Learned estimates of DFT results for possibly hypothetical materials (not calculations).

| Compound | Space group | System | Theory | Remark | Result |
|---|---|---|---|---|---|
| CuAlS2 (copper aluminum disulfide) | R-3m | - | ML-HSE06 | - | electronic permittivity 5.91 |
| monoclinic La2Si2O7(001)/hexagonal V2AlC(0001) | - | - | ML-r2SCAN+rVV10 | this method failed a lab check | work of separation 2.12 J/m² |
| AlAs0.875Sb0.125–GaAs heterointerface, (001) orientation, at the in-plane lattice constant of Al0.1875Ga0.8125P | - | - | ML-HSE06 + spin-orbit coupling | this method failed a lab check | hole barrier from the first layer into the second -0.28 eV |
| B2TeTi5 | I4/mcm | one titanium and one boron atom with their lattice sites swapped, charge: 0 | ML-r2SCAN | - | energy to exchange two nearby atoms 3.44 eV |
| N2SZn | Pmc21 | - | ML-HSE06 with spin-orbit coupling where it matters, over all directions | - | electron effective mass 0.60 electron masses |
| non-crystalline Mg9Ge23Te34S34 (at.%) | - | - | ML-r2SCAN+rVV10 | a learned potential made the glass | Young's modulus 23.2 GPa |
| cubic BeSe(100) on top of orthorhombic LaYO3(001) | - | - | ML-r2SCAN+rVV10 with HSE06 band edges | - | valence offset (film less substrate) 2.11 eV |
| In5S4SnTe3 | R3m | - | ML-r2SCAN+rVV10 | - | electron effective mass 0.39 electron masses |
| AgF6MoPb | P-31c | - | ML-HSE06 | - | predicted band gap 3.39 eV |
| CaF2ISi4 | C2/m | - | ML-r2SCAN+rVV10 | - | bulk modulus 40.5 GPa |
| LaMg4Zn2 | Cmmm | - | ML-r2SCAN | - | plasma frequency 5.29 eV |
| non-crystalline ZnO–GeO2–Ga2O3 (67 mol% ZnO, 26.6 mol% GeO2, 6.4 mol% Ga2O3) | - | - | ML-r2SCAN+rVV10 | a learned potential made the glass | formation energy -1.68 eV/atom |
| LiTiOF3 | Pc | - | ML-r2SCAN | without LO-TO splitting | highest zone-center phonon 835 cm⁻¹ |
| Ge2Ni6Sr3(110) surface | Im-3m | - | an ML model of the study of adsorption in HSE06+D4 (starting from r2SCAN+rVV10's structures) | - | adsorption energy of S by HSE06+D4 -3.31 eV |
| non-crystalline Sb43P9Se48 (at.%) | - | - | ML-r2SCAN with HSE06's shift | a learned potential made the glass; this method failed a lab check | predicted Tauc gap 0.95 eV |
| Ba2CaAs2 | Ibam | N on As's site, in the growth that favours it most | ML-r2SCAN+rVV10 with HSE06 band edges | further charges may be stable | formation energy with Fermi level in mid gap 1.57 eV |
| K2NiS2 | Cmc21 | - | ML-r2SCAN | - | hole mass 3.9 m_e |
| Os(0001)/AlN(10−10) interface | - | - | ML-r2SCAN+rVV10 with HSE06 band edges | - | electron barrier 3.28 eV |
| O4SrYb2 | Pnma | - | ML-r2SCANh | without LO-TO splitting | highest zone-center phonon 604 cm⁻¹ |
| Mn3Ir5RhSn | P4/mmm | - | ML-r2SCAN | - | bulk modulus 236 GPa |
| Ag3BrSe3Te | R3m | - | ML-HSE06 | - | electronic permittivity 6.52 |
| non-crystalline In0.77Zn0.14Y0.09O0.89N0.36 | - | - | ML-r2SCAN with HSE06's shift | a learned potential made the glass; this method failed a lab check | predicted Tauc gap 1.83 eV |
| AlCaHfIr2(100) surface | I-4m2 | - | ML-r2SCAN | - | surface energy 1.54 J/m² |
| Nb2O7Si | P21 | - | ML-HSE06 | - | predicted band gap 4.17 eV |
| trigonal Sb2Te(0001)/hexagonal TaSi2(0001) | - | - | ML-r2SCAN+rVV10 | this method failed a lab check | work of separation 1.24 J/m² |
| PbHf0.75Ti0.25O3–Sr0.5Pb0.5SnO3 heterointerface, (001) orientation, at the in-plane lattice constant of NdScO3 | - | - | an ML model of a dielectric-dependent hybrid + spin-orbit coupling | this method failed a lab check | hole barrier from the first layer into the second 0.41 eV |
| non-crystalline Al0.74Zr0.26O0.65N0.65 | - | - | ML-r2SCAN | a learned potential made the glass | static dielectric constant 14.3 |
| tetragonal Hf5Te4(100)/orthorhombic CaZrO3(100) | - | - | ML-r2SCAN+rVV10 with HSE06 band edges | this method failed a lab check | electron barrier 0.86 eV |
| amorphous Bi17P6Te77 | - | - | ML-r2SCAN+rVV10 | a learned potential made the glass | formation energy 0.04 eV/atom |
| Ca5O4Se | C2/m | O self-interstitial, defect formation energy minimized over growth conditions | ML-r2SCAN with HSE06 band edges | further charges may be stable | formation energy with Fermi level in mid gap 1.69 eV |
| cubic Nb3Sn(110)/orthorhombic Si2CN4(100) | - | - | ML-r2SCAN+rVV10 | this method failed a lab check | work of separation 2.73 J/m² |
| O5Sc2Zr | Pbam | neutral Zr vacancy, Zr-rich | ML-r2SCAN | - | formation energy 15.54 eV |